ML-r²SCAN gives the CuAl/Si(001) interface, with segregated Pt a γ_int of 0.66 J/m^2. ML-r²SCAN predicts that the WRh₃/6H-SiC(000-1) interface has a γ_int of 0.56 J/m^2. ML-r²SCAN gives the HfSi/GaN(10-10) interface a γ_int of 0.95 J/m^2. ML-r²SCAN predicts that the Mo₃Ge/AlGaAs₂(110) interface has a γ_int of 1.49 J/m^2. ML-r²SCAN gives the NiSi₂/O-terminated diamond(111) interface a γ_int of -5.14 J/m^2. ML-r²SCAN gives ScIr2 on c-BN(110) a γ_int of 3.40 J/m^2. ML-r²SCAN predicts that VIr3 on InGaAs2(001) has a γ_int of 1.26 J/m^2. ML-r²SCAN gives the HfB₂/BP(110) interface a γ_int of 2.64 J/m^2. ML-r²SCAN gives the PdCoO₂/InP(110) interface a γ_int of -1.77 J/m^2. ML-r²SCAN predicts that the VRh/InP(001) interface has a γ_int of -0.07 J/m^2. ML-r²SCAN gives the Cr/ZnTe(001) interface a γ_int of 1.99 J/m^2. ML-r²SCAN gives the SrSi/GaN(10-10) interface a γ_int of 0.77 J/m^2. ML-r²SCAN gives the HfAl₃/GaP(110) interface a γ_int of 0.98 J/m^2. ML-r²SCAN predicts that the Ca₂In/Si(111) interface has a γ_int of 0.11 J/m^2. ML-r²SCAN gives the Sc₃In/CdTe(110) interface a γ_int of -0.66 J/m^2. ML-r²SCAN predicts that the Re/InGaP₂(110) interface has a γ_int of 1.17 J/m^2. ML-r²SCAN predicts that the Sr/AlSb(001) interface has a γ_int of -2.34 J/m^2. ML-r²SCAN gives the V₃Pt/InAlP₂(110) interface a γ_int of 0.81 J/m^2. ML-r²SCAN predicts that the TaGe₂/InP(110) interface has a γ_int of 1.14 J/m^2. ML-r²SCAN gives the EuSi₂/In₂AsP(110) interface a γ_int of -0.20 J/m^2. ML-r²SCAN predicts that Ta3B4 on O-terminated diamond(001) has a γ_int of -3.08 J/m^2. ML-r²SCAN predicts that the RuB₂/CdTe(001) interface has a γ_int of 1.57 J/m^2. ML-r²SCAN gives the Ni₂Si/AlGaN₂(0001) interface a γ_int of 1.99 J/m^2. ML-r²SCAN predicts that the Hf₄CuSi₄/SiGe(001) interface has a γ_int of 1.11 J/m^2. ML-r²SCAN gives YAu on ZnS(001) a γ_int of -1.34 J/m^2. ML-r²SCAN gives the Hf₃Si₂/6H-SiC(000-1) interface a γ_int of 1.84 J/m^2. ML-r²SCAN gives Cu on Ga2AsSb(110) a γ_int of 0.90 J/m^2. ML-r²SCAN predicts that the Zr₂Cu/AlSb(001) interface has a γ_int of -0.07 J/m^2. ML-r²SCAN predicts that AuCu3 on 4H-SiC(000-1) has a γ_int of 1.63 J/m^2. ML-r²SCAN predicts that Pd5B2 on AlGaN2(0001) has a γ_int of 1.38 J/m^2. ML-r²SCAN gives HfGe2 on Ga2AsP(001) a γ_int of 0.25 J/m^2. ML-r²SCAN predicts that the MoB/InAlAs₂(001) interface has a γ_int of 1.88 J/m^2.